Machine-learning estimates for known or invented materials (not simulated directly)

Within ML-r²SCAN+rVV10, non-crystalline As33Sb42Se25 (remark: a learned potential made the glass) is found to have an E_form of 0.02 eV/atom. Within ML-r²SCAN+rVV10, non-crystalline 27.6In2O3·33.1TiO2·29ZnO·10.3Ga2O3 (remark: a learned potential made the glass) is found to have an E_form of -2.20 eV/atom. Within ML-r²SCAN+rVV10, non-crystalline Nb59H41 (2.273 g/cm3) (remark: a learned potential made the glass) is found to have an E_form of -0.04 eV/atom. Within ML-r2SCAN, a-Co64Zr5Ge19P12 (remark: a learned potential made the glass) is found to have an E_form of -0.14 eV/atom. amorphous Si47Zr30W23 oxide was studied in ML-r²SCAN+rVV10 (remark: a learned potential made the glass), where its E_form equals -2.91 eV/atom. amorphous Hf60Sr40 oxide was studied in ML-r²SCAN+rVV10 (remark: a learned potential made the glass), where its E_form equals -3.59 eV/atom. amorphous La58Al42 oxynitride with 29% N was studied in ML-r²SCAN+rVV10 (remark: a learned potential made the glass), where its E_form equals -2.87 eV/atom. Within ML-r²SCAN+rVV10, non-crystalline Si10Sb25Te41S24 (remark: a learned potential made the glass) is found to have an E_form of -0.17 eV/atom. non-crystalline Ge5Te59Se36 was studied in ML-r²SCAN+rVV10 (remark: a learned potential made the glass), where its E_form equals 0.08 eV/atom. amorphous Ta86B6P5Y3 oxide was studied in ML-r²SCAN+rVV10 (remark: a learned potential made the glass), where its E_form equals -2.99 eV/atom. amorphous As67Se14Te13S6 was studied in ML-r²SCAN+rVV10 (remark: a learned potential made the glass), where its E_form equals 0.08 eV/atom. Within ML-r²SCAN+rVV10, non-crystalline 73.9Ta2O5·26.1HfO2 (remark: a learned potential made the glass) is found to have an E_form of -3.12 eV/atom.